Properties predicted by machine learning for materials that may not exist (not simulated directly)

At the ML-r²SCAN+rVV10 level, Li3 O2 Se2 Ta1 in No. 35 shows a mh* of 1.4 mₑ.

According to ML-HSE06 hybrid DFT, the (0001) surface of K2SrNb6Br18 in R-3 (from the bulk band edges) has an IP of 5.2 eV.

At the ML-r2SCAN meta-GGA level, a neutral Ti vacancy in Ti2MnSe6 in I4/mmm (Ti-rich) shows an E_f of 5.3 eV.

According to ML-HSE06+D3, As1 Cu2 Te4 Ti1 in No. 121 (remark: without LO-TO splitting) has a highest-frequency Γ mode without LO–TO splitting of 270 cm^-1.

According to ML-r²SCAN+U, Li8TiMn3Ge3O15 in P21/c has an electron band mass of 1.0 mₑ.

According to ML-r²SCAN+rVV10, a neutral Na monovacancy in Br6 Cs5 Na1 in No. 12 (sodium-rich environment) has an E_f of 4.7 eV.

According to ML-r2SCAN meta-GGA, HfNi₂Ga on a Ga₂AsSb (110) substrate has an interfacial energy γ of 0.6 J m-2.

At the ML-r²SCAN+U and HSE06 level, Er1 O3 Sb1 in No. 62 shows an ε∞ of 4.8.

According to ML-r²SCAN+rVV10, Co1 In1 Li1 Ta1 in No. 216 has a formation energy per atom of -0.1 eV/atom.

According to ML-r2SCAN meta-GGA, the N1 Nb1 Zr1 (210) surface in No. 62 has a workfunction of 3.7 eV.

According to ML-r2SCAN meta-GGA, Fr3AlGaFe3As4 in R-3m has a plasma frequency of 1.3 eV.

At the ML-r2SCAN meta-GGA level, Al₀.₅₇Mg₀.₃₆Sc₀.₀₇O₁.₃₂ glass (remark: a learned potential made the glass) shows a formation energy E_f of -3.1 eV/atom.